Approximate values: calculated results with some random noise added.

The entry for a WS$_2$/MoSeS heterobilayer records the approximate r2SCAN+rVV10 with HSE06 band edges band offset CBM(WS$_2$) − CBM(MoSeS) as about 0.57 eV.
Note that the approximate HSE06 hybrid DFT association energy (energy released on pairing) for neutral defects for a Si–Si defect pair (Si$_{\mathrm{In}}$–Si$_{\mathrm{In}}$) in In1 P1 is -0.3 eV.
The predicted 3D migration barrier for diffusion of interstitial Be in fluorite-type CaF$_2$ (Fm-3m, cubic, doubly positive), using approximate HSE06 hybrid DFT, is about 1.21 eV.
Approximate r2SCAN+rVV10 separation work for Zr(10-10) [P6$_3$/mmc] on a CsPbF$_3$(100) [Pm-3m] substrate (remark: this method failed a lab check: work of separation): 1.91 J/m2.
The interfacial segregation energy relative to bulk GaN for H_i at the Al$_{0.25}$Ga$_{0.75}$N/GaN(0001) heterointerface (impurity sheet density 2.85×10¹⁴ cm⁻²), according to approximate HSE06 hybrid DFT, is about -0.1 eV.
For a Ge–Hf defect pair (Ge$_{\mathrm{Al}}$–Hf$_{\mathrm{Al}}$) in α-Al$_2$O$_3$ (R-3c, rhombohedral), we find the approximate r2SCAN meta-GGA minimum computed energy of the pair at 3.85 Å relative to the pair at its shortest separation (total charge +2) to be 0.06 eV.
As for Be replacing Ge or Si at the interface between Si$_{0.5}$Ge$_{0.5}$ and the Si(111) substrate (impurity sheet density 1.95×10¹⁴ cm⁻²) (remark: the alloy is an ordered stand-in), the relative energy (Ge site in the 2nd atomic layer of Si$_{0.5}$Ge$_{0.5}$ vs. main interface site) with approximate r2SCAN meta-GGA comes out at 0.06 eV.
In approximate HSE06 hybrid DFT, the metastable E$_c$ − ε(-/0) associated with a Hf–K defect pair (Hf$_{\mathrm{Si}}$–K$_{\mathrm{i}}$) in low quartz (SiO$_2$) (remark: the host may rearrange around Hf_Si–K_i(0); the host may rearrange around Hf_Si–K_i(-1)) is about 1.7 eV.
The approximate r2SCAN meta-GGA result for the metastable ε(2-/-) − E$_v$ of Ge on Si's site next to Si on N's site in β-Si3N4 (P63/m) (remark: Ge_Si–Si_N can rearrange into a lower defect) is 5.29 eV.
The value we adopt for the approximate HSE06 hybrid DFT 3D migration barrier of As-vacancy-assisted migration of As-site P in zinc blende BAs (F-43m, cubic, singly negative, unpaired electrons: 2) (remark: In r2SCAN the search met a form with two or more host atoms on other elements' sites, 4.1 eV under the path's top) is 6.10 eV.
For reference, the approximate r2SCAN+rVV10 separation work for Mo$_2$C(111) [Pbcn] on a Sr(10-10) [P6$_3$/mmc] substrate is about 2.20 J/m2.
Applied to Ge on In's site next to Ge on In's site in bixbyite In2O3 (Ia-3), approximate HSE06 hybrid DFT gives the association energy (energy released on pairing) for neutral defects as about -0.71 eV.
Method: approximate r2SCAN meta-GGA; property: ε(2-/-) − E$_v$; structure: Nb on Zr's site next to Y on Zr's site in monoclinic ZrO2 (P21/c); value: 3.89 eV.
Approximate HSE06 hybrid DFT | vanadium migration by the interstitial mechanism in LiTaO3 (R3c, rhombohedral, charge +2, unpaired electrons: 3) | 3D migration barrier | 2.3 eV
For N on O's site next to a vacancy of Ga in InGaZnO4 (P2/m, an ordered alloy) (remark: the host may rearrange around N_O–v_Ga(+4); N_O–v_Ga(+4) may not be converged; the host may rearrange around N_O–v_Ga(+2)), the ε(2+/4+) − E$_v$ at the approximate PBE0 level of theory is 1.1 eV.
If approximate HSE06 hybrid DFT is used for S incorporated on the As sublattice at the Al$_{0.5}$Ga$_{0.5}$As-on-GaAs(001) interface (impurity sheet density 1.56×10¹⁴ cm⁻²), the resulting interfacial segregation energy relative to bulk Al$_{0.5}$Ga$_{0.5}$As is 0.09 eV.
For an AuIn$_2$/Ge(111) Schottky contact (remark: this method failed its lab check), the approximate r2SCAN with HSE06 band edges n-type Schottky barrier height is 0.66 eV.
